Estimates for ideal, clean interfaces

crystal	method	remark	work of interfacial separation [J/m^2]
I41/amd YSi2(001) on I4/mcm SrS2(100)	ML-estimated r2SCAN+rVV10	this method failed a lab check: work of separation	1.12
ZrTe(10$\bar{1}$1)/K$_2$S(111)	ML-estimated r2SCAN+rVV10	this method failed a lab check: work of separation	0.6